Calculated results with some random noise added

Formula, Space group, System, Method, Remark, Result
monoclinic ZrO2, -, "nearest-neighbor pair of an extra, interstitial O atom and Ti at a Zr site", approximate HSE06, the host may rearrange around Ti_Zr–O_i(-3), ε(-2/-3) above the valence band maximum 4.22 eV
rhombohedral LaAlO3, R-3c, Ca on La's site next to interstitial H, approximate HSE06, -, position of the 0/-2 level above the VBM 4.94 eV